Crystal; Space group; System; Theory; Result
Cu2AlBS4; I-4; (110) surface; ML-r²SCAN; surface energy 0.6 J/m²
MnGa3Si3B; C2/m; -; ML-r²SCAN; shear modulus G 56 GPa
orthorhombic RuP2(010)/hexagonal ZnO(11-20); -; -; ML-r2SCAN+rVV10 with HSE06 band edges; valence-band offset (RuP2 minus ZnO) 1.5 eV
Ba2La2Te5; Cmce; (001) surface; ML-r2SCAN+rVV10; surface energy 0.6 J/m²